Surrogate-model predictions

At the surrogate r²SCAN+rVV10 level, P63/mcm Hf5Ge3(0001) on R-3m MgAl2Se4(0001) (remark: this method failed a lab check: work of separation) shows a work per unit area to separate the interface into two free surfaces of 0.7 J/m2.